Machine-learning estimates, not calculations

Crystal; Method; Remark; W_sep [J m⁻²]
Pbcn W2C(101) on P63/mmc Hf2S(0001); ML-predicted r²SCAN+rVV10; -; 5.4
ε-GaSe(0001) covered by monoclinic LaVO4(001); ML-predicted r²SCAN+rVV10; -; 0.3
tetragonal Pd4S(001) covered by tetragonal YB4(001); ML-predicted r²SCAN+rVV10; -; 4.3
CuPd(110)/β-silicon nitride-type Si3N4(10−10) interface; ML-predicted r²SCAN+rVV10; this method failed its lab check; 2.3
Pm-3m Ba3SnO(100) on Fm-3m Al(111); ML-predicted r²SCAN+rVV10; -; 1.4
orthorhombic GaO2H(100) covered by NaCl-type ThGe(100); ML-predicted r²SCAN+rVV10; this method failed a lab check: work of separation; 0.8
Cr(110) on PbWO4(001) (scheelite structure); ML-predicted r²SCAN+rVV10; this method failed a lab check: a work of adhesion's change between two substrates; 1.7
C15 YPt2(111) covered by bcc Nb(111); ML-predicted r²SCAN+rVV10; -; 3.8
hexagonal Nb5N6(0001) covered by rhombohedral Bi(0001); ML-predicted r²SCAN+rVV10; -; 1.4
orthorhombic CoAsS(010) covered by hexagonal WN(10-10); ML-predicted r²SCAN+rVV10; this method failed a lab check: work of separation; 0.6
tetragonal CuInSe2(110) covered by orthorhombic K2PtS2(011); ML-predicted r²SCAN+rVV10; -; 0.5
tetragonal SnF4(001) covered by tetragonal CrO2(100); ML-predicted r²SCAN+rVV10; this method failed a lab check: work of separation; 0.8
cubic NaBr(100) covered by hexagonal AlB2(10-12); ML-predicted r²SCAN+rVV10; this method failed a lab check: work of separation; 0.5
zinc-blende ZnTe(111)A covered by trigonal Mg4Ta2O9(0001); ML-predicted r²SCAN+rVV10; -; 0.6
orthorhombic Ba2ZnSb2(010) covered by hexagonal YGa2(11-20); ML-predicted r²SCAN+rVV10; this method failed a lab check: work of separation; 1
hexagonal LaCu2(10-11) covered by orthorhombic Co2Si(101); ML-predicted r²SCAN+rVV10; -; 3.3
cubic TlBr(110) covered by cubic CdS(110); ML-predicted r²SCAN+rVV10; -; 0.6
tetragonal FeGa3(111) covered by tetragonal CoPt(101); ML-predicted r²SCAN+rVV10; this method failed a lab check: work of separation; 2.9
B2 ErMg(111) covered by hexagonal NbSe2(0001); ML-predicted r²SCAN+rVV10; -; 2.8
perovskite PrScO3(101) covered by tetragonal LaOCl(001); ML-predicted r²SCAN+rVV10; -; 0.7
Na(110)/Mo-terminated Mo3Si(110) interface; ML-predicted r²SCAN+rVV10; this method has passed no lab check, and failed one on pairs that react; 1.4
cubic NiMnSb(100) covered by C15 YNi2(111); ML-predicted r²SCAN+rVV10; -; 3.3
TiSi2-type RuAl2(001) covered by rhombohedral NaYS2(0001); ML-predicted r²SCAN+rVV10; -; 0.5
TiAl(101)/MgGa2O4(001) interface; ML-predicted r²SCAN+rVV10; this method failed a lab check: a work of adhesion's change between two substrates; 1.3
R-3m B(11-20) on P4mm BaTiO3(110); ML-predicted r²SCAN+rVV10; -; 2
cubic ZrRu(100) covered by cubic LaZn(111); ML-predicted r²SCAN+rVV10; -; 3.9
orthorhombic ZnSb(001) covered by monoclinic CoGe(100); ML-predicted r²SCAN+rVV10; this method failed a lab check: work of separation; 1.4
orthorhombic Sb2Se3(100) covered by tetragonal PaAs2(001); ML-predicted r²SCAN+rVV10; this method failed a lab check: work of separation; 0.5
I4/mcm Ta2Ni(211) on P63mc GaN(10-10); ML-predicted r²SCAN+rVV10; this method failed a lab check: work of separation; 3.5
vacancy-ordered double perovskite Cs2ZrCl6(110) covered by bcc Cr(110); ML-predicted r²SCAN+rVV10; this method failed a lab check: work of separation; 0.8
cubic ZnGa2O4(110) covered by rhombohedral RbSmS2(10-14); ML-predicted r²SCAN+rVV10; -; 0.9
double perovskite Ca3WO6(010) covered by cubic SrPd2(110); ML-predicted r²SCAN+rVV10; this method failed a lab check: work of separation; 1.9